Machine-learned estimates follow: all values approximate what the named method would give, and none is a calculation or measurement. Some random noise has been added.

The segregation energy (final minus initial energy as the dopant leaves the semiconductor interior for the best interface site) that ML-predicted r2SCAN assigns to interstitial platinum in the interfacial region of scandium/germanium(111) (remark: an idealized interface) is about -3.0 eV.
Using ML-predicted r2SCAN, we find that the segregation energy (dopant energy at the best interface site minus that inside the semiconductor) for the Pt_i defect sitting between the Ti5Sn3 film and the silicon(111) surface (remark: an idealized interface) is -3.4 eV.
The segregation energy (minimum dopant energy over interface sites minus its energy within the semiconductor) that ML-predicted r2SCAN assigns to the Nb_i defect at the interface of iron germanide on germanium(110) (remark: an idealized interface) is -3.9 eV.
The pairing energy (neutral pair from neutral constituents, isolated defects minus complex) for Be on Si's site next to Sb on Si's site in diamond cubic Si (Fd-3m), according to ML-predicted HSE06, is 2.07 eV.
The binding energy (positive if bound) for neutral pair from neutral constituents that ML-predicted HSE06 assigns to Zr(i)-Re(Zr) in ZrSiO4 (I41/amd) is about 6.1 eV.
The interface segregation energy (referenced to the dopant inside the semiconductor, negative if the best interface site attracts it) that ML-predicted r2SCAN assigns to an interface between ytterbium (fcc) and silicon(001) containing an extra molybdenum atom between lattice sites (remark: an idealized interface) is -1.4 eV.
According to ML-predicted r2SCAN, the interface segregation energy (referenced to the dopant inside the semiconductor, negative if the best interface site attracts it) for the C_Si substitutional defect at the junction of niobium pentoxide and silicon(001) (remark: an idealized interface; a learned potential made the glass) equals about -1.3 eV.
ML-predicted HSE06 puts the E_bind (positive means attraction) for neutral pair from neutral constituents for La on Ge's site next to vanadium on Ge's site in zinc-blende SiGe (F-43m, an ordered alloy) at 1.8 eV.
For a film of cobalt(0001) on tungsten disilicide (001) with chromium impurities at 8.1e14 cm⁻² at the interface (remark: this method has passed no lab check, and failed one on pairs that react), the ML-predicted r²SCAN+rVV10 relaxed work of separation (impurity left on the energetically preferred surface) is about 4.4 J/m2.
The segregation energy (energy change on moving the dopant from inside the semiconductor to its most stable interface site) for the phosphorus-on-Si substitution at the interface of silicon(111) with an overlayer of lanthanum dihydride (remark: an idealized interface), according to ML-predicted r2SCAN, is -1.0 eV.
The predicted best-site segregation energy for a single arsenic atom replacing Ge at the interface between silica and germanium(001) (remark: an idealized interface; a learned potential made the glass), using ML-predicted r2SCAN, is -0.8 eV.
The ML-predicted r2SCAN data give the interface segregation energy (lowest-energy interface site minus semiconductor bulk site) for the Pd_i defect located at the SiGe(110)/scandium monogermanide boundary (remark: an idealized interface) as -1.3 eV.
Our ML-predicted r²SCAN+rVV10 estimate of the relaxed work of separation for the scandium(0001)/bixbyite-type indium oxide (110) stack with oxygen at a coverage of 0.27 ML between the layers (remark: this method failed a lab check: a work of adhesion's change between two substrates) is 5.7 J/m2.
We report the ML-predicted r2SCAN film-substrate work of separation (including relaxation, with the impurity remaining on the surface where it is more stable) for titanium nitride (110) covered first with nitrogen at 6.8 atoms per nm² and then with tantalum(110) (remark: not checked against measurements) as 2.3 J/m2.
The ML-predicted r²SCAN+rVV10 relaxed separation energy per unit area for a film of silver(111) on indium tantalate (010) with a sheet density of 1.3e15 hydrogen atoms per cm² at the interface (remark: this method failed a lab check: a work of adhesion's change between two substrates) is about 0.6 J/m2.
For a system consisting of vanadium in an interstitial position paired with Na in an interstitial position in zinc blende aluminum arsenide, the ML-predicted HSE06 pair binding energy for neutral defects (positive if bound) is 0.9 eV.
Property: bulk-to-interface segregation energy; system: the phosphorus-on-Ge substitution at the dinickel silicide/germanium(110) interface (remark: an idealized interface); ML-predicted r2SCAN value: about -1.4 eV.
